This document contains no calculations or measurements, only machine-learned estimates of what each named method would give. Some random noise has been added.

Within the ML-estimated HSE06 hybrid DFT approximation, the binding energy (positive if they attract) (between neutral defects) for the Bi(O)-Ga(Zr) associate in HZO (HfZrO4) (Pc, ordered mixed crystal) takes the value 3.5 eV.
The predicted association energy (neutral pair from neutral constituents, positive if bound) for Al_i-N_O in rhombohedral LaAlO3, using ML-estimated HSE06 hybrid DFT, is about 4.2 eV.
This section concerns an interstitial Na atom complexed with an interstitial Nb atom in CuAu-type InGaAs2 (an ordered alloy), whose binding energy Eb (energy released on pairing) for neutral defects in ML-estimated HSE06 hybrid DFT is 0.8 eV.
In ML-estimated HSE06 hybrid DFT, the complex binding energy for neutral pair from neutral constituents (energy cost of separating the pair) associated with interstitial Au next to interstitial Ni in rutile GeO2 (P42/mnm) is 1.89 eV.
The table lists the ML-estimated HSE06 hybrid DFT E_b (energy released on pairing) for neutral pair from neutral constituents for a nearest-neighbor F(O)–Au(In) pair in bixbyite In2O3 as 1.83 eV.
With the ML-estimated r2SCAN meta-GGA functional, the relaxed film-substrate work of separation for the Ru(0001)/BaSO4(100) boundary decorated with a sheet density of 3.2e14 chlorine atoms per cm² (remark: not checked against measurements) works out to 0.2 J/m^2.
The value we adopt for the ML-estimated HSE06 hybrid DFT binding energy (positive if they attract) (between neutral defects) of the complex formed by Ga-site B and a Li interstitial defect in CuAu-I ordered In0.5Ga0.5As (P-4m2, tetragonal, compositionally ordered alloy) is 0.58 eV.
Here the work of adhesion (energy per area to part the interface into relaxed surfaces, leaving the impurity where the energy is lower) for Sc(0001) deposited over 4.0 atoms/nm² of oxygen on Si2N2O(110) (remark: this method failed its lab check) is given by ML-estimated r2SCAN+rVV10 as 2.7 J/m^2.
The ML-estimated r2SCAN meta-GGA number for the minimum segregation energy (interface minus semiconductor interior, at the most favourable site) of one sodium atom in an interstitial position at the Ge(111) face beneath a layer of ScGe (remark: an idealized interface) is about -0.01 eV.
For a system consisting of tetragonal zirconia-type ZrO2(101) coated with Pd(001), with carbon at 14.3 atoms per nm² at the boundary (remark: this method failed a lab check: a work of adhesion's change between two substrates), the ML-estimated r2SCAN+rVV10 relaxed work of separation (cost per unit area of detaching the film, with the impurity on the more favourable face) is 1.0 J/m^2.
Here the segregation energy (best interface site versus semiconductor bulk, negative values favour pile-up) for beryllium on the Ge sublattice at the interface of Ge(110) with an overlayer of In (body-centred tetragonal) (remark: an idealized interface) is given by ML-estimated r2SCAN meta-GGA as about -0.1 eV.
In the case of Co(0001) deposited over 3.0e14 atoms/cm² of phosphorus on Sr-terminated SrHfO3(101) (remark: this method failed a lab check: a work of adhesion's change between two substrates), the relaxed work of separation (cost per unit area of detaching the film, with the impurity on the more favourable face) from ML-estimated r2SCAN+rVV10 is 1.44 J/m^2.
Density functional theory with ML-estimated r2SCAN+rVV10 puts the work of separation (relaxed, with the impurity staying on whichever surface gives the lower energy) for an interface holding 0.56 ML of oxygen between Ir(111) and baddeleyite-type ZrO2(111) (remark: this method failed a lab check: a work of adhesion's change between two substrates) at 0.66 J/m^2.
The ML-estimated r2SCAN meta-GGA functional places the bulk-to-interface segregation energy for arsenic at a site normally held by Ge located at the Ge(110)/WSi2 boundary (remark: an idealized interface) at -0.80 eV.
